Learned estimates of DFT results for known or invented materials (not simulated directly)

Calculations on Li2SrC3 in P6_3 (at 300 K) with ML-r²SCAN yield a median lifetime of heat-carrying phonons of 5 ps.
With ML-r²SCAN, we obtain for MgBaS2 in I-42d (at 300 K) a median lifetime of heat-carrying phonons of 10 ps.